crystal; space group; theory; remark; result
glassy Ti–Nb–Hf–Si–O (13.4 at.% Ti, 9.2 at.% Nb, 6.4 at.% Hf, 2.9 at.% Si and 68.2 at.% O); -; ML-r²SCAN+rVV10; a learned potential made the glass; ρ 5.02 g/cm3
NiV2MoO9; C2/m; ML-r²SCAN+U; -; bulk elastic modulus 75 GPa
Mg0.9375Cd0.0625S/MgTe0.125S0.875 heterostructure on AlAs0.25P0.75(110); -; ML-HSE06 + SOC; this method failed a lab check; conduction band discontinuity ΔE_c (positive if higher in MgS0.875Te0.125) -0.01 eV
two-layer Ta2CS2; -; ML-r²SCAN+rVV10; this method failed a lab check; W_sep 0.385 J m-2
Mo3In/HfO2, interfacial oxygen 7 nm⁻²; -; ML-DFT (r2SCAN); a learned potential made the glass; W_sep (unrelaxed) 2.42 J m-2
In4Sc3Zr2SiN11; P1; ML-DFT (r2SCAN); -; estimated VBM–CBM gap 1.78 eV
VRbHSe2O7; P21/m; ML-r²SCAN+U; -; enthalpy of formation -1.53 eV per atom
MgBeCl4; Cmcm; ML-r²SCAN+rVV10; -; enthalpy of formation -1.91 eV per atom
glassy B–Zr–Si–O–N (18.9 at.% B, 15.2 at.% Zr, 7 at.% Si, 31.9 at.% O and 27.1 at.% N); -; ML-r²SCAN+rVV10; a learned potential made the glass; ρ 3.77 g/cm3
(101) Ga2Sc4O surface; I4/mmm; ML-DFT (r2SCAN); -; workfunction 2.97 eV
glassy Si–Sc–Mg–O (28.5 at.% Si, 4.2 at.% Sc, 2.1 at.% Mg and 65.3 at.% O); -; ML-DFT (r2SCAN); a learned potential made the glass; energy of formation -2.99 eV per atom
(012) Hg2Pd9La surface; Fmmm; ML-DFT (r2SCAN); -; surface formation energy 1.26 J m-2